Estimates for ideal, clean interfaces

RbAlF$_{4}$(001) on a BaTiF$_{6}$(10-10) substrate by ML-predicted r²SCAN+rVV10 → W$_{sep}$ 0.11 J/m²
La$_{2}$BiO$_{2}$(101) on a hexagonal GaN(11-20) substrate by ML-predicted r²SCAN+rVV10 (remark: this method failed a lab check: work of separation) → W$_{sep}$ 1.41 J/m²
P-3m1 Ta2C(01-11) on Ia-3 Pr2O3(110) by ML-predicted r²SCAN+rVV10 (remark: this method failed a lab check: work of separation) → W$_{sep}$ 1.87 J/m²
I4/mcm W5Si3(110) on C2/m HgCdO2(11-1) by ML-predicted r²SCAN+rVV10 (remark: this method failed a lab check: work of separation) → W$_{sep}$ 3.17 J/m²
WN(10-12) on a Sn(110) substrate by ML-predicted r²SCAN+rVV10 → W$_{sep}$ 2.75 J/m²
NbAs(001) on a PrCd(100) substrate by ML-predicted r²SCAN+rVV10 → W$_{sep}$ 3.09 J/m²
Os(10-11) on a tetragonal MoO$_{2}$(001) substrate by ML-predicted r²SCAN+rVV10 → W$_{sep}$ 3.17 J/m²
CoSn$_{2}$(110) on a Ni$_{2}$B(110) substrate by ML-predicted r²SCAN+rVV10 → W$_{sep}$ 3.28 J/m²
Nb(110) on a Nb$_{5}$Se$_{4}$(110) substrate by ML-predicted r²SCAN+rVV10 → W$_{sep}$ 2.84 J/m²
Hf$_{3}$AlN(021) on a Hf(10-10) substrate by ML-predicted r²SCAN+rVV10 → W$_{sep}$ 4.72 J/m²
P63/mmc NbSe2(0001) on P63/mmc Mg(10-11) by ML-predicted r²SCAN+rVV10 → W$_{sep}$ 1.48 J/m²
P-3m1 PtTe2(0001) on R-3m RbHoSe2(11-20) by ML-predicted r²SCAN+rVV10 (remark: this method failed a lab check: work of separation) → W$_{sep}$ 0.43 J/m²
As(0001) on a bcc W(111) substrate by ML-predicted r²SCAN+rVV10 → W$_{sep}$ 2.92 J/m²
Cr$_{3}$C(001) on a Pt$_{3}$Si(110) substrate by ML-predicted r²SCAN+rVV10 → W$_{sep}$ 5.07 J/m²
Zr$_{9}$S$_{2}$(001) on a Pb(100) substrate by ML-predicted r²SCAN+rVV10 → W$_{sep}$ 2.5 J/m²
Au(111) on Mo2N(100) (anti-anatase structure) by ML-predicted r²SCAN+rVV10 (remark: this method has passed no lab check, and failed one on pairs that react) → W$_{sep}$ 2.65 J/m²
Cu(100) on a Ni$_{3}$S$_{2}$(10-11) substrate by ML-predicted r²SCAN+rVV10 → W$_{sep}$ 2.11 J/m²
NdHg(110) on a K$_{2}$Se$_{3}$(100) substrate by ML-predicted r²SCAN+rVV10 (remark: this method failed a lab check: work of separation) → W$_{sep}$ 1.63 J/m²
ScPt(110) on a PdCu$_{3}$(110) substrate by ML-predicted r²SCAN+rVV10 → W$_{sep}$ 3.2 J/m²
NiGe(001) on a W$_{2}$C(010) substrate by ML-predicted r²SCAN+rVV10 → W$_{sep}$ 3.47 J/m²
RbCaF$_{3}$(110) on a CuAlSe$_{2}$(110) substrate by ML-predicted r²SCAN+rVV10 → W$_{sep}$ 1 J/m²
Pt$_{2}$Ge(11-21) on a Mg(10-11) substrate by ML-predicted r²SCAN+rVV10 → W$_{sep}$ 2.88 J/m²
Nd$_{2}$O$_{2}$Se(01-11) on a Si(100) substrate by ML-predicted r²SCAN+rVV10 → W$_{sep}$ 1.22 J/m²
Pnma LaRhO3(001) on P-43m Cu3NbS4(110) by ML-predicted r²SCAN+rVV10 → W$_{sep}$ 1.63 J/m²
P63/mmc Hf(10-11) on Pnma LaFeO3(110) by ML-predicted r²SCAN+rVV10 (remark: this method failed a lab check: work of separation) → W$_{sep}$ 3.37 J/m²
Pd$_{5}$B$_{2}$(201) on a Bi$_{3}$Se$_{4}$(0001) substrate by ML-predicted r²SCAN+rVV10 → W$_{sep}$ 1.49 J/m²
SrZnF$_{4}$(001) on a SrWO$_{4}$(001) substrate by ML-predicted r²SCAN+rVV10 → W$_{sep}$ 1.39 J/m²
HfN(100) on a Nb$_{3}$B$_{4}$(101) substrate by ML-predicted r²SCAN+rVV10 → W$_{sep}$ 3.36 J/m²
Pnnm PtGe2(010) on P42/mnm IrO2(110) by ML-predicted r²SCAN+rVV10 → W$_{sep}$ 1.85 J/m²
Cu$_{3}$Au(111) on a Re(10-10) substrate by ML-predicted r²SCAN+rVV10 → W$_{sep}$ 4.17 J/m²
P4/nmm ZrSiSe(001) on P63/mmc Ru(10-10) by ML-predicted r²SCAN+rVV10 → W$_{sep}$ 1.91 J/m²
Ni(111) on a hexagonal CdSe(0001)A substrate by ML-predicted r²SCAN+rVV10 (remark: this method failed a lab check: work of separation) → W$_{sep}$ 1.7 J/m²